# Output of a DFT surrogate for materials that may not exist (not first-principles results)

- orthorhombic GaSi3C3N (Pmm2, No. 25): ML-r²SCAN enthalpy of formation -0.4 eV atom⁻¹
- monoclinic AlCo3Ni12Ir2 (C2/m, No. 12): ML-r²SCAN enthalpy of formation -0.1 eV atom⁻¹